Learned estimates of DFT results for known or invented materials (not first-principles results):

Task: estimate the ML-r2SCAN+rVV10 with HSE06 band edges result for a substitutional Sn impurity at the As site in As2 Ba4 Te1 [#81] (remark: further charges may be stable).
Answer: (0/-) acceptor level below the conduction band 0.7 eV

Task: estimate the ML-DD-RSH-CAM result for As on S's site in BPS4 [I222] (remark: further charges may be stable).
Answer: (0/-) acceptor level below the conduction band 1.2 eV

Q: What does ML-HSE06 give for H at an interstitial site in stibiocolumbite (NbSbO4) (remark: further charges may be stable)?
A: The (0/-) acceptor level below the conduction band is 0.5 eV.

Task: estimate the ML-DD-RSH-CAM result for a N-on-S antisite defect in C2 N2 S2 Sr1 [#15] (remark: further charges may be stable).
Answer: (0/-) acceptor level below the conduction band 3.7 eV

Task: estimate the ML-r2SCAN with HSE06 band edges result for a substitutional Sb impurity at the P site in Co1 P3 [#204] (remark: further charges may be stable).
Answer: (0/-) acceptor level below the conduction band 0.1 eV

Task: estimate the ML-r2SCAN with HSE06 band edges result for a substitutional N impurity at the Se site in Ag1 As2 Ga3 Se2 [#115] (remark: further charges may be stable).
Answer: (0/-) acceptor level below the conduction band 0.7 eV

Q: What does ML-r2SCAN with HSE06 band edges give for a substitutional Li impurity at the Zn site in Bi1 In1 O4 Zn1 [#160] (remark: further charges may be stable)?
A: The (0/-) acceptor level below the conduction band is 2.6 eV.

Q: What does ML-r2SCAN with HSE06 band edges give for a substitutional Cr impurity at the Ga site in ordered AgGaSe0.5S1.5 [#5] (remark: further charges may be stable)?
A: The (0/-) acceptor level below the conduction band is 0.6 eV.

Q: What does ML-HSE06 give for interstitial Ge in Ca6SnGeO10 [P4/ncc] (remark: further charges may be stable)?
A: The (0/-) acceptor level below the conduction band is 0.9 eV.

Q: What does ML-DD-RSH-CAM give for a substitutional S impurity at the P site in Al2 Ba2 Ca1 P4 [#12] (remark: further charges may be stable)?
A: The (0/-) acceptor level below the conduction band is 0.0 eV.

Q: What does ML-HSE06 give for Cr on Nb's site in LaNbO4 [C2/c] (remark: further charges may be stable)?
A: The (0/-) acceptor level below the conduction band is 2.6 eV.

Task: estimate the ML-HSE06 result for a substitutional Al impurity at the Zr site in O2 Zr1 [#14] (remark: further charges may be stable).
Answer: (0/-) acceptor level below the conduction band 4.2 eV

Task: estimate the ML-r2SCAN with HSE06 band edges result for a substitutional Ni impurity at the Nb site in Aurivillius-phase SrBi2Nb2O9 [#36] (remark: further charges may be stable).
Answer: (0/-) acceptor level below the conduction band 2.5 eV

Q: What does ML-HSE06 give for a substitutional Cl impurity at the O site in Ca1 O2 [#15] (remark: further charges may be stable)?
A: The (0/-) acceptor level below the conduction band is 3.2 eV.

Q: What does ML-r2SCAN with HSE06 band edges give for a substitutional Si impurity at the Li site in Br4 Li2 Mg1 [#65] (remark: further charges may be stable)?
A: The (0/-) acceptor level below the conduction band is 1.6 eV.

Task: estimate the ML-r2SCAN+rVV10 with HSE06 band edges result for a substitutional Ag impurity at the Se site in ordered MgSe0.5S0.5 [#166] (remark: further charges may be stable).
Answer: (0/-) acceptor level below the conduction band 0.7 eV

Q: What does ML-r2SCAN with HSE06 band edges give for a substitutional Ho impurity at the Na site in Mo4 Na4 O16 Zr1 [#88] (remark: further charges may be stable; 4f levels left out)?
A: The (0/-) acceptor level below the conduction band is 0.3 eV.

Q: What does ML-HSE06 give for N on O's site in BaBi2B4O10 [P21/c] (remark: further charges may be stable)?
A: The (0/-) acceptor level below the conduction band is 3.0 eV.

Task: estimate the ML-r2SCAN+rVV10 with HSE06 band edges result for a substitutional N impurity at the Te site in sulvanite-type Cu3TaTe4 (remark: further charges may be stable).
Answer: (0/-) acceptor level below the conduction band 1.6 eV

Task: estimate the ML-HSE06 result for a substitutional S impurity at the Cl site in Cl1 Cs1 O4 [#82] (remark: further charges may be stable).
Answer: (0/-) acceptor level below the conduction band 2.9 eV

Q: What does ML-r2SCAN with HSE06 band edges give for interstitial Lu in Lu2O3 [Ia-3] (remark: further charges may be stable)?
A: The (0/-) acceptor level below the conduction band is 0.0 eV.

Q: What does ML-r2SCAN+rVV10 with HSE06 band edges give for Zn vacancy in Zn8Te7S [F-43m] (remark: further charges may be stable)?
A: The (0/-) acceptor level below the conduction band is 1.7 eV.

Q: What does ML-HSE06 give for a substitutional Cr impurity at the Sn site in ordered BeSn0.5Si0.5As2 [#82] (remark: further charges may be stable)?
A: The (0/-) acceptor level below the conduction band is 0.8 eV.

Task: estimate the ML-HSE06 result for Gd on Be's site in Be2NF [Fd-3m] (remark: further charges may be stable; 4f levels left out).
Answer: (0/-) acceptor level below the conduction band 0.7 eV

Task: estimate the ML-HSE06 result for the Si self-interstitial in olivine-type Ca2SiSe4 (remark: further charges may be stable).
Answer: (0/-) acceptor level below the conduction band 1.0 eV

Task: estimate the ML-HSE06 result for Cu vacancy in Cu2TiO3 [C2/m] (remark: further charges may be stable).
Answer: (0/-) acceptor level below the conduction band 2.0 eV

Task: estimate the ML-HSE06 result for a Cu-on-In antisite defect in Cu1 In1 S2 [#122] (remark: further charges may be stable).
Answer: (0/-) acceptor level below the conduction band 0.8 eV

Task: estimate the ML-HSE06 result for interstitial O in CuScO2 [P63/mmc] (remark: further charges may be stable).
Answer: (0/-) acceptor level below the conduction band 2.1 eV

Q: What does ML-DD-RSH-CAM give for a substitutional N impurity at the O site in B2 Bi1 F1 O4 [#145] (remark: further charges may be stable)?
A: The (0/-) acceptor level below the conduction band is 4.4 eV.

Q: What does ML-r2SCAN with HSE06 band edges give for a substitutional Se impurity at the O site in α-B6O (remark: further charges may be stable)?
A: The (0/-) acceptor level below the conduction band is 0.0 eV.

Task: estimate the ML-r2SCAN with HSE06 band edges result for a substitutional N impurity at the O site in Mo1 O6 Sc2 [#136] (remark: further charges may be stable).
Answer: (0/-) acceptor level below the conduction band 2.1 eV

Q: What does ML-r2SCAN with HSE06 band edges give for a substitutional Cl impurity at the S site in Ir1 P1 S1 [#198] (remark: further charges may be stable)?
A: The (0/-) acceptor level below the conduction band is 0.2 eV.